# Properties predicted by machine learning for possibly hypothetical materials

## Rh host with In solute at T = 400 K
ML-DFT (r2SCAN) results
Gibbs free energy of grain boundary segregation: -0.56 eV

## glassy S0.45Ag0.39Si0.1Ge0.06
ML-r2SCAN+rVV10 results
remark: a learned potential made the glass
elastic modulus (E): 39.6 GPa

## Y(0001) contact to monolayer BiOI
ML-r2SCAN+rVV10 results
unrelaxed W_sep: 1.30 J m-2

## BaF2(111) [Fm-3m] on a NaCl(110) [Fm-3m] substrate
ML-r2SCAN+rVV10 results
remark: this method failed a lab check
work of interfacial separation: 0.47 J m-2

## CdSbPO6 (space group R3m)
ML-hybrid DFT (HSE06) results
electronic contribution to the dielectric constant: 3.30

## amorphous Ti60Nb24Ta16 oxide
ML-r2SCAN+rVV10 results
remark: a learned potential made the glass
per-atom formation energy: -3.14 eV per atom

## ZrGe/F-terminated diamond(001) contact
ML-r2SCAN with HSE06 band edges results
remark: this method failed a lab check
φ_Bn: 0.61 eV

## AlSiTe (space group P-3m1)
ML-DFT (r2SCAN) results
shear elastic modulus: 17.2 GPa

## VBi2AsO8 (space group Cmmm)
ML-r2SCAN+rVV10 results
electron effective mass m*: 0.85 m₀

## Y3Th6Mg6FeNi2Te24 (space group P-1)
ML-DFT (r2SCAN) results
remark: without LO-TO splitting
highest-frequency Γ mode without LO–TO splitting: 240 1/cm

## K0.5Ag0.5TaO3/Ba0.5Sr0.5TiO3 heterostructure (substrate: Ba0.5Sr0.5TiO3(001))
an ML model of a dielectric-dependent hybrid with spin–orbit coupling results
remark: this method failed a lab check
valence band step from the second layer to the first layer: -0.12 eV

## GdSi2 on CdTe(001)
ML-r2SCAN with HSE06 band edges results
remark: this method failed a lab check; 4f levels left out
φ_Bn: 0.23 eV